ML estimates for possibly hypothetical materials.

Mg5Ta4HgI2O23 [P1] was studied in ML-DFT-r2SCAN, where its bulk elastic modulus equals 132 GPa. Within ML-r2SCAN with HSE06 band edges, interstitial O in RbTmO2 [R-3m] (remark: further charges may be stable; 4f levels left out) is found to have an acceptor ionization energy (0/-1) of 3.17 eV. the interface of KTaO3 with BaxSr1−xTiO3 (x = 0.5), coherently strained to (001)-oriented NaTa0.75Nb0.25O3 was studied in an ML model of a dielectric-dependent hybrid + SOC (remark: this method failed a lab check), where its hole barrier from KTaO3 into Ba0.5Sr0.5TiO3 equals -0.57 eV. Within ML-r2SCAN+rVV10 with HSE06 band edges, F-43m BP(110) on Pm-3m TlCl(100) is found to have a hole barrier from BP into TlCl of -0.41 eV. Within ML-DFT-r2SCAN, Ir on top of CdS(000-1) is found to have a γ_int of 1.45 J m⁻². La2CsO2 [I4/mmm] was studied in ML-DFT-r2SCAN, where its estimated band-gap energy equals 0.00 eV. Within ML-DFT-r2SCAN, the (100) NdCoGe3 surface [I4mm] is found to have an electron work function of 4.09 eV. Within ML-DFT-r2SCAN, MnRuIrAl [Pmmm] is found to have a plasma frequency ωp of 4.01 eV. the (010) NiRu3Ga4 surface [Pmmm] was studied in ML-r2SCAN+rVV10, where its surface energy γ equals 2.08 J m⁻². the (101) Sr4Ni3Tl surface [I4/mmm] was studied in ML-DFT-r2SCAN, where its electron work function equals 2.49 eV. Within ML-r2SCAN with HSE06 band edges, TaCr2 on top of GaP(001) (remark: this method failed a lab check) is found to have a Schottky barrier to the conduction band of 1.12 eV. Within ML-r2SCAN+U, LiCoVO4 [Pmm2] is found to have an effective hole mass of 6.3 m_e. Within ML-r2SCAN+rVV10, the (0001) MgAl2Se4 surface [R-3m] (from the bulk band edges) is found to have an ionisation energy of 5.09 eV. Ti2VTe6 [P-31m] was studied in ML-r2SCAN+D4, where its shear modulus of elasticity equals 16.5 GPa. Zn0.9375Cd0.0625S/In0.1875Ga0.8125As on Al0.125Ga0.875P(001) was studied in ML-HSE06 + SOC (remark: this method failed a lab check), where its electron barrier from Zn0.9375Cd0.0625S into In0.1875Ga0.8125As equals -0.28 eV. Se on P's site in Au3SnP7 [P21/m] was studied in ML-DD-RSH-CAM (remark: further charges may be stable), where its trap level Et − Ev (+1/0) equals 0.41 eV.